Rough figures, taken from calculations and perturbed at random

approximate HSE06 gives substitutional fluorine on the oxygen sublattice next to nitrogen on the oxygen site in MgO (Fm-3m) a fixed-charge binding energy for F_O(+1) + N_O(+1) → F_O–N_O(+2) of -0.19 eV.
approximate HSE06 gives a complex of substitutional indium on the gallium sublattice and substitutional tin on the gallium sublattice in zinc-blende GaAs a binding energy for all-neutral constituents of 0.06 eV.
approximate HSE06 gives Cd on Ga's site next to Cd on Ga's site in zinc-blende GaP a complex binding energy, Cd_Ga(-1) + Cd_Ga(-1) → Cd_Ga–Cd_Ga(-2) of -0.68 eV.
approximate HSE06 gives the P_C-V_C complex in 4H-SiC a binding energy in the neutral charge state of 2.01 eV.
approximate HSE06 predicts that the F_O-V_O pair in monoclinic HfO2 has an energy gain upon F_O(+1) + v_O(0) → F_O–v_O(+1) of -0.07 eV.
approximate HSE06 gives the Al_Zn-Al_Zn pair in sphalerite ZnSe a binding energy (positive if they attract) (Fermi level at the conduction band's bottom) of -0.49 eV.
approximate HSE06 predicts that Al on Sn's site next to Zn on Sn's site in rutile SnO2 (P42/mnm) has a binding energy of the pair in charge state -3 of -0.85 eV.
approximate HSE06 predicts that substitutional B on the Si site immediately neighbouring a single Sb atom replacing Si in Si-I has a binding energy of the neutral pair of 1.96 eV.